Estimates, from a fitted model

Columns: ML-estimated Young modulus [GPa]; ML-estimated volume per atom [Å³]; ML-estimated Debye temperature [kelvin]; ML-estimated enthalpy of formation [eV/atom]; ML-estimated modulus of rigidity [GPa]
C5 Hf1 O1 Ru1 Ta1 V1: 324 10.57 486 -0.63 132
Fe1 Y1: 86 20.6 295 -0.05 32.9
Mg1 S5 Ti2: 83 19.24 384 -1.50 32.1